Approximate values from a learned model for possibly hypothetical materials

With ML-HSE, we obtain for orthorhombic CeY7Ag8B16O48 (space group #19) a low-frequency dielectric constant of 11.
Calculations on monoclinic SrBi4O7 (space group #15) with ML-r²SCAN yield a low-frequency dielectric constant of 19.